Estimates, from a fitted model

ML-estimated Debye temperature θ_D [kelvins]
CeMgPt4: 248
P17S15: 196
Si2Te6Mo3: 204
Ir0.91Te1.5Si0.5: 234
VBiCoO5: 318
orthorhombic EuLa (Cmcm, orthorhombic): 129
Bi1.71PdPb0.29: 152
I4/mmm BaP2Pt2: 248